Properties predicted by machine learning for known or invented materials.

We ran ML-HSE06 + spin-orbit coupling on the junction between In0.125Ga0.875As0.25P0.75 and Si0.53125Ge0.40625Sn0.0625 grown on Si(110) (remark: this method failed a lab check) and found that its conduction band lineup (Si0.53125Ge0.40625Sn0.0625 measured from In0.125Ga0.875As0.25P0.75) is -0.44 eV.

We ran ML-r2SCAN+rVV10 on MoSe2 monolayer/Pt (110) and found that its unrelaxed work of adhesion is 1.51 J m-2.

We ran ML-r2SCAN on the (101) surface of V7C5 (vanadium carbide) (C2/m) and found that its electron work function is 4.13 eV.

We ran ML-HSE06 + spin-orbit coupling on the junction between Ga0.1875In0.8125As and Al0.875Ga0.125As0.0625P0.9375 grown on InP(001) (remark: this method failed a lab check) and found that its conduction band lineup (Al0.875Ga0.125As0.0625P0.9375 measured from In0.8125Ga0.1875As) is 0.45 eV.

When NaLiTe (sodium lithium telluride) (P4/nmm) is calculated with ML-r2SCAN, the conduction-band effective mass is 0.248 m₀.

When HfSe2 monolayer/Bi (01-12) is calculated with ML-r2SCAN+rVV10, the unrelaxed work of adhesion is 0.34 J m-2.

When a CuAu (101) coating on Al2O3 (11−20) (corundum type) is calculated with ML-r2SCAN+rVV10 with HSE06 band edges, the electron barrier height is 3.50 eV.

We ran ML-r2SCAN on YAg2Si2 (yttrium silver silicide) (I4/mmm) and found that its modulus of elasticity in shear is 58 GPa.